Estimated by a model fitted to DFT

At the ML-HSE06 hybrid DFT level, a Sc_Hf-Be_Hf pair in monoclinic hafnia (remark: shallow levels aren't counted) shows a transition level above valence band (-1/-3) of 1.81 eV. According to ML-HSE06 hybrid DFT, Y on Ga's site next to interstitial C in wurtzite GaN (P63mc) (remark: shallow levels aren't counted) has a transition level above valence band (+2/+1) of 1.18 eV.